{"compound": "K3Ir(O2)4", "space_group": "I-42m", "method": "ML-HSE06", "ε_inf": 2.90}
{"compound": "SrSb2B4O10", "space_group": "P21/c", "method": "ML-r2SCAN", "ε_inf": 3.36}
{"compound": "Ca3MgSnTe5", "space_group": "Imm2", "method": "ML-r2SCAN", "optical dielectric constant calculated with r2SCAN": 9.3}
{"compound": "Cs5K5RbInBr12", "space_group": "P4/nmm", "method": "ML-HSE06, on the structure from r2SCAN+rVV10", "optical dielectric constant ε_∞ calculated with HSE06": 2.66}
{"compound": "Gd2Zn2P4O15", "space_group": "Pnnm", "method": "ML-HSE06", "ε_inf": 2.75}
{"compound": "MnAlFeSbF9", "space_group": "P-31c", "method": "ML-r2SCAN+U and HSE06", "ε_inf": 2.41}
{"compound": "Ca2ZnSe3", "space_group": "Cc", "method": "ML-HSEsol", "ε_inf": 4.39}
{"compound": "FrAc2SbTe2", "space_group": "P63/mmc", "method": "ML-r2SCAN", "ε_inf": 7.15}